# Estimates from a network trained on simulations for known or invented materials (not first-principles results)

With ML-r2SCAN, we obtain for tetragonal Ca2Ni4Sn3Zn (P-4m2, #115) a least unscreened plasma energy over polarisations of 3.79 eV.

With ML-r²SCAN+rVV10 and r²SCAN, we obtain for tetragonal Ag2SrSiSe4 (I-42m, #121) a hole Frohlich coupling of 1.12.

With ML-r2SCAN, we obtain for Fe4AuGeN2 (P4/nmm) a rms Fermi velocity of 2.74 ×10⁵ m/s.

Calculations on triclinic CaAsO3 (P1, #1) with ML-r²SCAN shifted to the HSE06 gap yield a refractive index at long wavelengths of 1.79.